We used a machine-learned model to estimate what the named method would give for every value below; these are not calculations or measurements. Some random noise has been added.

For CaO(001) (rock salt structure) covered first with 2.5e14 atoms/cm² of F and then with Cu(111) (remark: this method failed a lab check: a work of adhesion's change between two substrates), the relaxed work of separation at the ML-r2SCAN+rVV10 level of theory is 0.83 J/m2.
The ML-r2SCAN functional places the dopant segregation energy (positive if the dopant prefers the semiconductor interior to every interface site) for an extra Ru atom between lattice sites where amorphous Y0.9Hf0.1O1.55 meets SiGe3(001) (remark: an idealized interface; a learned potential made the glass) at about -0.3 eV.
Going by ML-HSE06, the binding energy for the nearest-neighbour pair of the Cu interstitial and a single Hf atom replacing Ge in germanium (remark: all defects neutral) should be 0.87 eV.
For a system consisting of a defect pair in SiGe with Sr substituting for Ge next to Ru at an interstitial site, the ML-HSE06 binding energy (energy released when two neutral defects form a neutral pair) is 2.7 eV.
For H substituting for Si and one Mn atom in place of a host Si atom in adjacent positions in the SiGe lattice, the ML-HSE06 neutral-state binding energy is 0.6 eV.
For HfIr3 on SiGe(110) with the S interstitial at the interface (remark: an idealized interface), the ML-r2SCAN interface segregation energy (referenced to the dopant inside the semiconductor, negative if the best interface site attracts it) is -2.7 eV.
Property: binding energy (cost of moving the two defects far apart, all species neutral); system: Si on the O sublattice adjacent to the Au_i defect in fluorite CeO2; ML-HSE06 value: 0.8 eV.
